Surrogate-model predictions for real and hypothetical materials (not simulated directly)

Task: estimate the ML-DFT-r2SCAN result for Cd9Te8 (#1).
Answer: θD 152 K

Q: What does ML-DFT-r2SCAN give for Al2Pd9Tc (#123)?
A: The θD is 349 K.

Task: estimate the ML-DFT-r2SCAN result for Sc2VO8P (#119).
Answer: θD 636 K

Q: What does ML-DFT-r2SCAN give for CuCoCa2Si2 (#115)?
A: The θD is 429 K.

Q: What does ML-DFT-r2SCAN give for La2SbTe2 (#72)?
A: The θD is 194 K.

Q: What does ML-r2SCAN+U give for RuGdCaO6 (#9)?
A: The θD is 393 K.

Q: What does ML-DFT-r2SCAN give for Ir4Sn7ScBa4 (#63)?
A: The θD is 206 K.

Q: What does ML-DFT-r2SCAN give for Al2SnO6H2 (#154)?
A: The θD is 668 K.

Task: estimate the ML-DFT-r2SCAN result for In2ZnSeS3 (#4).
Answer: θD 242 K

Task: estimate the ML-DFT-r2SCAN result for Sc4Ru3In (P-62m).
Answer: θD 342 K

Q: What does ML-DFT-r2SCAN give for TiAl5Nd3O14 (#150)?
A: The θD is 547 K.

Q: What does ML-DFT-r2SCAN give for Zn3Ba2Ge (#69)?
A: The θD is 212 K.

Task: estimate the ML-DFT-r2SCAN result for CsP3O12Se2 (#173).
Answer: θD 354 K

Task: estimate the ML-DFT-r2SCAN result for Mn3RhSe6 (#148).
Answer: θD 257 K

Q: What does ML-DFT-r2SCAN give for SrLaZn3 (Cmcm)?
A: The θD is 183 K.

Q: What does ML-r2SCAN+rVV10 give for SrBa2Na6Te6 (#56)?
A: The θD is 200 K.